Machine-learning estimates, not calculations

CaF₂ (Fm-3m, No. 225), Sn_Ca-Naᵢ complex
functional: estimated hybrid DFT (HSE06)
remark: shallow levels aren't counted
transition level above valence band (+3/+1): 4.8 eV